trigonal Hf3Mg4Hg2Se12 (space group P-3m1, trigonal)
functional: ML-r2SCAN+rVV10
hole effective mass: 0.79 m0

tetragonal CrTiTaO6 (space group P42nm, tetragonal)
functional: ML-r2SCAN+U
hole effective mass: 6.9 m0